Estimated by a model fitted to DFT

ML-predicted r2SCAN+rVV10 predicts that Pm-3m NiAl(110) on Pm-3m LaMg(110) has an ideal work of separation of 2.5 J/m^2.